ReSi/AlGaN₂(0001) / ML-r2SCAN with HSE06 band edges (remark: this method failed a lab check) / n-type SBH: 1.15 eV
MgSe/Cd₀.₅₆₂₅Hg₀.₄₃₇₅Se heterojunction grown on GaAs(110) / ML-HSE06 + spin-orbit coupling (remark: this method failed a lab check) / valence band discontinuity ΔE_v (positive if higher in the first layer): -1.28 eV